Calculated results with some random noise added

With approximate r2SCAN, we obtain for N_O–V_O pair [+1] in monoclinic ZrO2 a diffusion barrier (within the (1 0 0) plane) of 2.69 eV.